# Output of a DFT surrogate (not first-principles results)

Calculations on the a-Ti0.8Ga0.2O1.9/gallium nitride interface with ML-r²SCAN with hybrid band edges (remark: a learned potential made the glass; this method failed a lab check) yield a conduction-edge offset (insulator minus the semiconductor) of 0.8 eV. With ML-r²SCAN with HSE06 band edges, we obtain for oxygen-site palladium in orthorhombic CaSnO3 (remark: further charges may be stable) an ε(0/+) − Ev of 2.8 eV. With ML-DFT (r2SCAN), we obtain for cubic Y17Mg3Ag3Se25S4 (F-43m) (remark: without LO-TO splitting) a maximum zone-center phonon frequency (no LO-TO splitting) of 307 cm^-1. With ML-DFT (r2SCAN), we obtain for orthorhombic Ca3Pd2Cu3 (Cmcm) a bulk modulus of 60 GPa. Calculations on the (110) surface of LiSbSiO5 (C2/c) (from the bulk band edges) with ML-hybrid DFT (HSE06) yield a valence band maximum below the vacuum level of 9.5 eV. Calculations on rhombohedral CoHf3Zr6 (R-3) with ML-DFT (r2SCAN) yield a predicted VBM–CBM gap of 0.0 eV. Calculations on Fm-3m YB12(111) on P-6m2 WC(10-10) with ML-r²SCAN+rVV10 (remark: this method failed a lab check) yield an interfacial work of separation of 5.3 J m-2. Calculations on amorphous Mo52Zr38Hf10 with ML-DFT (r2SCAN) (remark: a learned potential made the glass) yield a formation energy per atom (E_form) of 0.2 eV per atom. Calculations on trigonal Li3Ag15IBr17 (P31m) with ML-DFT (r2SCAN) yield a predicted VBM–CBM gap of 1.5 eV. Calculations on orthorhombic BaMn2Ni (Cmcm) with ML-DFT (r2SCAN) yield a predicted VBM–CBM gap of 0.0 eV. With ML-r²SCAN+U, we obtain for triclinic KNi2ZnO6 (P1) a shear elastic modulus of 33 GPa. Calculations on β-AlGaO3/β-Al1.5In0.5O3 on β-Al0.25Ga1.75O3(010) with an ML model of a dielectric-dependent hybrid + SOC (remark: this method failed a lab check) yield a valence band lineup (first layer measured from the second layer) of 0.2 eV.